Surrogate-model predictions

ML-estimated r2SCAN+rVV10 run on MgAl₂C₂ (0001) on top of YPO₄ (100) finished: work per unit area to separate the interface into two free surfaces = 1.19 J/m2
ML-estimated r2SCAN+rVV10 run on Nb (110) on top of SnO₂ (110) (remark: this method failed a lab check: work of separation) finished: work per unit area to separate the interface into two free surfaces = 3.21 J/m2
ML-estimated r2SCAN+rVV10 run on NiB (110) on top of IrF₃ (101̄4) (remark: this method failed a lab check: work of separation) finished: work per unit area to separate the interface into two free surfaces = 2.7 J/m2
ML-estimated r2SCAN+rVV10 run on P63/mmc Hf(10-10) on Pna21 MgSiN2(010) (remark: this method failed a lab check: work of separation) finished: work per unit area to separate the interface into two free surfaces = 2.76 J/m2
ML-estimated r2SCAN+rVV10 run on Zn (0001)/Si-terminated A15-structured Mo₃Si (110) interface (remark: this method has passed no lab check, and failed one on pairs that react) finished: reversible work per unit area to separate the interface into two free surfaces = 1.88 J/m2
ML-estimated r2SCAN+rVV10 run on RuAl (110)/wolframite-structured ZnWO₄ (010) interface (remark: this method failed a lab check: a work of adhesion's change between two substrates) finished: reversible work per unit area to separate the interface into two free surfaces = 1.19 J/m2
ML-estimated r2SCAN+rVV10 run on Pnma ZrGe(010) on Fm-3m Pt(111) finished: work per unit area to separate the interface into two free surfaces = 4.37 J/m2
ML-estimated r2SCAN+rVV10 run on Mo (100) on top of Ti₂C (100) finished: work per unit area to separate the interface into two free surfaces = 5.76 J/m2
ML-estimated r2SCAN+rVV10 run on Ga(010) on Ta2O5(100) (B-type pentoxide structure) (remark: this method failed a lab check: a work of adhesion's change between two substrates) finished: reversible work per unit area to separate the interface into two free surfaces = 0.67 J/m2
ML-estimated r2SCAN+rVV10 run on NiSi (001) on top of TbAs (100) finished: work per unit area to separate the interface into two free surfaces = 1.61 J/m2
ML-estimated r2SCAN+rVV10 run on CdSiAs₂ (110) on top of MgB₄ (001) finished: work per unit area to separate the interface into two free surfaces = 1.8 J/m2
ML-estimated r2SCAN+rVV10 run on LaCd (111) on top of Na₂HgO₂ (110) (remark: this method failed a lab check: work of separation) finished: work per unit area to separate the interface into two free surfaces = 2.29 J/m2